{"formula": "Co2CuO3", "sg": "No. 2", "xc": "ML-DFT-HSE06", "predicted band gap [eV]": 2.60}
{"formula": "Co3FeN14Rb8ReW3", "sg": "No. 1", "xc": "ML-DFT-HSE06", "predicted band gap [eV]": 1.71}
{"formula": "Br8CaK3Tl3", "sg": "No. 166", "xc": "ML-DFT-HSE06", "predicted band gap [eV]": 4.37}
{"formula": "FeLi2O12P4", "sg": "No. 5", "xc": "ML-DFT-HSE06", "predicted band gap [eV]": 4.35}
{"formula": "Sr16PdHf15O48", "sg": "Fm-3m", "xc": "ML-DFT-HSE06", "predicted band gap [eV]": 3.95}
{"formula": "SnTe4Zn3", "sg": "No. 164", "xc": "ML-DFT-HSE06", "predicted band gap [eV]": 0.92}
{"formula": "AlBr6In2Np", "sg": "No. 146", "xc": "ML-DFT-HSE06", "predicted band gap [eV]": 3.16}
{"formula": "Bi2O12P3Sb3", "sg": "No. 118", "xc": "ML-DFT-HSE06", "predicted band gap [eV]": 3.65}